{"formula": "Ca7Cu8SnO16", "sg": "C2", "xc": "ML-r2SCAN+U", "B_0 [GPa]": 125}
{"formula": "monoclinic Ag15Hg2Al15O32", "sg": "C2/m, no. 12", "xc": "ML-DFT-r2SCAN", "B_0 [GPa]": 156}
{"formula": "triclinic Ca4GaBiTa2O12", "sg": "P1, no. 1", "xc": "ML-DFT-r2SCAN", "B_0 [GPa]": 154}
{"formula": "CsBaTaO4", "sg": "P4/nmm", "xc": "ML-r2SCAN+rVV10", "B_0 [GPa]": 79}
{"formula": "Ra3Ge6O9N4", "sg": "P3", "xc": "ML-DFT-r2SCAN", "B_0 [GPa]": 75}
{"formula": "rhombohedral Ti24Mn32C39", "sg": "R-3m, no. 166", "xc": "ML-DFT-r2SCAN", "B_0 [GPa]": 190}
{"formula": "rhombohedral Sr15VRh8OsPt7", "sg": "R3m, no. 160", "xc": "ML-DFT-PBEsol", "B_0 [GPa]": 56}
{"formula": "tetragonal Ta2VCo9", "sg": "P4/mmm, no. 123", "xc": "ML-DFT-r2SCAN", "B_0 [GPa]": 227}
{"formula": "monoclinic Dy5MnRuO12", "sg": "C2/m, no. 12", "xc": "ML-DFT-r2SCAN", "B_0 [GPa]": 175}
{"formula": "monoclinic Y7Zn18Rh3Au", "sg": "C2/m, no. 12", "xc": "ML-DFT-r2SCAN", "B_0 [GPa]": 91}
{"formula": "tetragonal Ag2BaSiO4", "sg": "I-4, no. 82", "xc": "ML-DFT-PBEsol", "B_0 [GPa]": 87}
{"formula": "ZnBeSi2O6", "sg": "I-4m2", "xc": "ML-DFT-r2SCAN", "B_0 [GPa]": 124}